Predictions of a model fitted to DFT for materials that may not exist (not calculations):

We ran an ML model of the study of adsorption in HSE06 (starting from r²SCAN's structures) on InAuY(112̄1) surface (#189) and found that its HSE06-calculated hydrogen adsorption energy ΔE_H is -0.66 eV.
We ran ML-BEEF-vdW, on RPBE's structures on the (110) surface of InNiSe (P213) and found that its BEEF-vdW oxygen adsorption energy E_ads is 0.73 eV.